Machine-learning estimates, not calculations

With ML-predicted r²SCAN+rVV10, we obtain for Im-3m W(110) on P21/c Pd7Se2(001) a work of separation per unit area of 4.02 J/m².